compound & space group & case & theory & result \\
\hline
terbium rhenium carbide TbReC2 & P63/mmc & (10-12) surface & ML-r2SCAN & work function 3.84 eV \\
calcium zirconium titanium nitride Ca5Zr2Ti3N10 & I41/amd & - & ML-r2SCAN & plasma frequency 1.19 eV \\